Machine-learning estimates, not calculations

Crystal	Method	Ideal work of separation (W_sep) [J m⁻²]
NaCl-type ThP(100)/cubic SrTl(110) stack	ML-estimated r2SCAN+rVV10	1.1
cubic Cs2PbCl6(110)/monoclinic Cu2GeS3(010) stack	ML-estimated r2SCAN+rVV10	0.4
Pnnm Bi2O2S(110) on Pnma BiCuS2(001)	ML-estimated r2SCAN+rVV10	0.5
tetragonal Ba2OTe(001)/SiO2(100) (I-42d) stack	ML-estimated r2SCAN+rVV10	1.1